A fitted model's guesses for real and hypothetical materials (not simulated directly).

Mg4O2(VO4)(VO3) (space group Cmc21) by ML-HSE06 => estimated energy gap 4.48 eV
spinel NiIn2O4 by ML-r²SCAN => incompressibility 163 GPa
ThTeSe (space group Pnma) by ML-r2SCAN+rVV10 => incompressibility 80 GPa
NaInCr4S8 (space group Pm) by ML-r²SCAN => mh 3.6 m_e
YSn3 in contact with diamond(100) by ML-r2SCAN with HSE06 band edges (remark: this method failed a lab check) => barrier height ΦBn 4.45 eV
Rb2Pb2Ti2O7 (space group P-3m1), Cr dopant on a Ti site (CrTi) by ML-r2SCAN with HSE06 band edges (remark: further charges may be stable) => (-1/0) defect level above the top of the valence band 3.38 eV
MgTaZnN3 (space group Cc) by ML-r2SCAN, quasi-harmonic to first order => αV/3 at 300 K (r2SCAN) 4.4 10⁻⁶/K
Ar(100)/SnTe(100) interface by ML-r2SCAN+rVV10 with HSE06 band edges => valence band offset of Ar with respect to SnTe -6.76 eV
Cr(110) on PdSi(011) (MnP structure) by ML-r2SCAN+rVV10 (remark: this method failed a lab check) => reversible work per unit area to separate the interface into two free surfaces 3.46 J m⁻²
Rb2S3(100)/Ca3SiO(110) interface by ML-r2SCAN+rVV10 with HSE06 band edges => valence band offset of Rb2S3 with respect to Ca3SiO -1.84 eV
WC(10-11)/VB(010) junction by ML-r2SCAN+rVV10 (remark: this method failed a lab check) => work per unit area to separate the interface into two free surfaces 6.15 J m⁻²
YB4Ge3 (space group P-6m2) by ML-r²SCAN => estimated energy gap 0.00 eV